Calculated results with some random noise added

monoclinic HfO2 (P21/c), 1NN complex of the O monovacancy with one Ti atom in place of a host Hf atom by approximate HSE06 → 0/-1 level relative to the VBM 4.61 eV
alpha-Al2O3 (R-3c), N at a site normally held by O as a nearest neighbour of Cl at a site normally held by O by approximate HSE06 (remark: the host may rearrange around Cl_O–N_O(-2); at or just beyond a band edge in HSE06) → 0/-2 level, VBM-referenced 7.98 eV